Surrogate-model predictions

When a film of Ta(110) on RuB2(210) is calculated with ML-r2SCAN+rVV10 (remark: this method has passed no lab check, and failed one on pairs that react), the work of separation is 5.04 J/m^2. When NdS2(100) covered by TiGa3(112) is calculated with ML-r2SCAN+rVV10 (remark: this method failed a lab check: work of separation), the work of separation is 1.13 J/m^2. When hexagonal NbN(10-11) covered by Na(110) is calculated with ML-r2SCAN+rVV10, the work of separation is 1.14 J/m^2. When BaMg2Sb2(10-11) covered by LaSn3(100) is calculated with ML-r2SCAN+rVV10 (remark: this method failed a lab check: work of separation), the work of separation is 0.98 J/m^2. We ran ML-r2SCAN+rVV10 on BiNbO4(010) covered by Pd3Sn(111) (remark: this method failed a lab check: work of separation) and found that its work of separation is 0.78 J/m^2. When YH2(111) covered by Ag(111) is calculated with ML-r2SCAN+rVV10, the work of separation is 1.56 J/m^2. We ran ML-r2SCAN+rVV10 on V8N(100) covered by Ni3S2(10-11) and found that its work of separation is 4.05 J/m^2. When CuAu(101) on LiYF4(101) (scheelite structure) is calculated with ML-r2SCAN+rVV10 (remark: this method failed a lab check: a work of adhesion's change between two substrates), the work of separation is 0.49 J/m^2. When Re(0001) on C(110) (diamond structure) is calculated with ML-r2SCAN+rVV10 (remark: this method failed its lab check), the work of separation is 5.39 J/m^2. We ran ML-r2SCAN+rVV10 on TiSe2(0001) covered by Co2AlSi2(01-11) and found that its work of separation is 0.77 J/m^2. When Hf(10-11) covered by Sm(0001) is calculated with ML-r2SCAN+rVV10, the work of separation is 2.72 J/m^2. When Pmmn Ag3Sn(100) on R-3m B6P(01-12) is calculated with ML-r2SCAN+rVV10 (remark: this method failed a lab check: work of separation), the work of separation is 2.13 J/m^2. When CaAg(010) covered by Hf(0001) is calculated with ML-r2SCAN+rVV10, the work of separation is 1.95 J/m^2. When I4/mmm NbGa3(001) on I4/mcm Cr5B3(001) is calculated with ML-r2SCAN+rVV10, the work of separation is 5.72 J/m^2. When FeNi3(111) covered by Cr(111) is calculated with ML-r2SCAN+rVV10, the work of separation is 4.17 J/m^2. We ran ML-r2SCAN+rVV10 on Fd-3m Lu2Ti2O7(100) on Fd-3m Y2Ti2O7(100) and found that its work of separation is 1.72 J/m^2.